compound & space group & method & room-temperature resistivity [μΩ cm] \\
\hline
CoNi9 & P21 & ML-PBEsol & 2.47 \\
ordered Ba$_{1.5}$Sr$_{0.5}$Zn$_{3}$InGa$_{3}$Si & Amm2 & ML-PBEsol+SOC & 45.6 \\
SrHo$_{4}$CdIn$_{9}$Co$_{3}$ & R3 & ML-PBEsol & 68 \\
Hf$_{2}$In & I4/mcm & ML-PBEsol+SOC & 54 \\
Ca$_{2}$Zn$_{4}$InCu$_{8}$Sb$_{7}$Pd & P-31m & ML-r2SCAN & 34.2 \\
Ga$_{2}$Ag$_{3}$Zn & Cm & ML-r2SCAN & 11.3 \\
V$_{3}$N & Pm-3n & ML-r2SCAN & 49 \\
Ca5AgSn4 & P4/mmm & ML-r2SCAN & 26.4 \\